The numbers that follow are not calculations or measurements: all are machine-learned estimates of what the specified method would give. Some random noise has been added.

The predicted binding energy (drop in energy from two distant neutral defects to one neutral pair) for the nearest-neighbour pair of the Sn-on-Si substitution and Ga substituting for Si in Si, using surrogate HSE06, is 0.4 eV.
We report the surrogate r2SCAN+rVV10 relaxed work of adhesion for NiAl(110) deposited over a sheet density of 8.8e14 B atoms per cm² on MgF2(110) (rutile structure) (remark: this method failed a lab check: a work of adhesion's change between two substrates) as 0.4 J/m².
Here the pair binding energy for the nearest-neighbour pair of interstitial W and a single N atom replacing Si in SiGe, ordered as zinc blende (the real alloy is random) (remark: all defects neutral) is given by surrogate HSE06 as 2.02 eV.
For the first-neighbour pair formed by an empty As lattice site and Nb at a site normally held by Ga in GaAs (F-43m), surrogate HSE06 gives the association energy (energy released on pairing, with all species neutral) as about 1.50 eV.
For the pair binding energy for As substituting for Cu and an extra Ru atom between lattice sites on neighbouring sites in cuprite Cu2O (remark: all defects neutral), the surrogate HSE06 value is 2.6 eV.
For silicon with the Ag_i defect sitting right next to the B_i defect (remark: all defects neutral), the pairwise binding energy at the surrogate HSE06 level of theory is 1.2 eV.
Estimated interstitial binding energy (relative to the existing neutral cluster and a distant neutral interstitial, positive if bound) for the complex formed when an extra N atom between lattice sites joins the dopant-decorated vacancy P2V in Ge (Fd-3m) (surrogate HSE06): 2.6 eV.
